formula	space group	functional	direct optical absorption onset E_onset at 10 μm⁻¹ [eV]
FrTlGeF6	P312	ML-r2SCAN shifted to the HSE06 gap	6.44
BaBeGa4O8	Cmmm	ML-r2SCAN shifted to the HSE06 gap	5.93
BaIn2(P2O7)2	C2/c	ML-r2SCAN shifted to the HSE06 gap	7.60
YHTe	P-6m2	ML-r2SCAN shifted to the HSE06 gap with spin–orbit coupling	2.67
NiGeS3	C2/m	ML-r2SCAN+rVV10 shifted to the HSE06 gap	3.14
Tl3SbSe6	P21/m	ML-r2SCAN+rVV10 shifted to the HSE06 gap	1.47
SrMgB2O5	Pbca	ML-r2SCAN shifted to the HSE06 gap	8.12
Ga3InTa4O16	P1	ML-r2SCAN shifted to the HSE06 gap with spin–orbit coupling	5.21
Cs2Li2HfTe4	C222	ML-r2SCAN+rVV10 shifted to the HSE06 gap	3.32
Cl6H16I2O2Te	C2/c	ML-r2SCAN+rVV10 shifted to the HSE06 gap	3.81
HgCr(ZnO4)2	P21/m	ML-r2SCAN+U shifted to the HSE06 gap	3.16
LuSbI6	C2	ML-r2SCAN+rVV10 shifted to the HSE06 gap	3.38
ordered Cs1.5K0.5ZnCl4	P-3m1	ML-r2SCAN+rVV10 shifted to the HSE06 gap	6.98
Rb2MgI4Cl2	P-1	ML-r2SCAN+U+rVV10 shifted to the HSE06 gap	2.89
Ag4NbO4F	Cc	ML-r2SCAN shifted to the HSE06 gap	3.59
C14H26MgO20S2	P-1	ML-r2SCAN+rVV10 shifted to the HSE06 gap	4.17
LaScIrO6	P-31c	ML-r2SCAN shifted to the HSE06 gap	2.28
Rb2Zr3TcBr12	Pmc21	ML-r2SCAN+rVV10 shifted to the HSE06 gap	1.89
In2AuI3	Immm	ML-r2SCAN+rVV10 shifted to the HSE06 gap	2.33
Ba8SbBr2N3Cl8	Ccc2	ML-r2SCAN+rVV10 shifted to the HSE06 gap	3.71
KLiHfAg2S4	I-4m2	ML-r2SCAN+rVV10 shifted to the HSE06 gap	3.88
Zn3Fe5Ag3Ge4F30	P-4m2	ML-r2SCAN+U shifted to the HSE06 gap	3.94
K2Cr2O7	C2/c	ML-r2SCAN shifted to the HSE06 gap	4.32
GeTa2O7	Ibam	ML-r2SCAN+rVV10 shifted to the HSE06 gap	5.46